# Neural-network predictions for real and hypothetical materials

Compound; Space group; Method; Predicted band gap Eg [eV]
orthorhombic La2O2(TeO3); Aem2; ML-r2SCAN; 3.48